Estimates, from a fitted model

Columns: ML-estimated rigidity modulus [GPa]; ML-estimated bulk modulus K [GPa]
K0.97Cs0.03Br [Fm-3m] is 7.5, 15.0
Sr0.0162Ca0.0648Mg0.069Al1.9Fe2.925Si3O12 is 90, 178
HB2 is 39, 44.9
Al(FeCd)2 is 38, 90
SrY2Co2O7 is 78, 152
SiBiS [Cmcm, #63] is 15, 27.5
Sr2Ca0.99Fe0.01O3 is 64, 100
Yb1.98Tm0.02Ti2O7 is 100, 208
Cd2Sn is 16, 45.9
Sr2Ca2Sb2O is 32, 48.7
Sr3YBr9 is 11, 23.7
HfZr14Ge3C12 is 130, 179
Ca0.8Sr0.2O is 73, 108
CeAs2N2O8 is 19, 36.9
GdCo3C0.9B0.1 is 75, 165
Ca2TiCO6 is 60, 112
MgSiS3 is 29, 53
SrSmZn2Ga4 is 43, 62
CaW2 is 59, 146
Yb5Ga3 is 21, 40.6
HfPt0.1934C0.7736 is 130, 235
Sm2Hf2O7 is 90, 175
Sc2Mo3O12 is 21, 26.8
Ni2SiSe4 is 30, 74
K11Al3PtF24 is 18, 34.7